Estimated by a model fitted to DFT

## wurtzite ZnO, Sb on the Zn site next to a K atom at an interstitial site
surrogate HSE06 results
complex binding energy for total charge +1: -0.27 eV

## BN (F-43m), Na_B-P_B pair
ML-HSE06 results
binding energy (positive if they attract) (Na_B(-2) + P_B(+2) → Na_B–P_B(0)): 2.93 eV

## 4H-SiC, Cl_Si-S_Si complex
surrogate HSE06 results
binding energy (positive if they attract) (Cl_Si(-1) + S_Si(0) → Cl_Si–S_Si(-1)): 1.52 eV

## LaAlO3, +5 state of interstitial Nb, rhombohedral
ML-estimated r2SCAN results
migration barrier: 3.57 eV